Machine-learning estimates for possibly hypothetical materials (not simulated directly):

Calculations on RbFeTc2O8 (P-3m1) with ML-r2SCAN+U yield a predicted bandgap energy of 0.0 eV. Calculations on NaFe10Pd12Bi2 (Pmmm) with ML-r2SCAN meta-GGA yield a predicted bandgap energy of 0.0 eV. Calculations on PbClF (lead chlorofluoride) (P4/nmm) with ML-r2SCAN+rVV10 yield a predicted bandgap energy of 4.0 eV. With ML-r2SCAN meta-GGA, we obtain for Hf2ZnInNi2Po2 (P4/mmm) a predicted bandgap energy of 0.0 eV. With ML-r2SCAN meta-GGA, we obtain for Nb3Ga6FeNi2Au8 (P-1) a predicted bandgap energy of 0.0 eV. Calculations on RbCaNpCl6 (Cmmm) with ML-r2SCAN+U+rVV10 yield a predicted bandgap energy of 2.7 eV. With ML-r2SCAN meta-GGA, we obtain for Hf7Ni17P8 (Fm-3m) a predicted bandgap energy of 0.0 eV. With ML-r2SCAN meta-GGA, we obtain for Bi3CuO6 (P2/m) a predicted bandgap energy of 0.5 eV.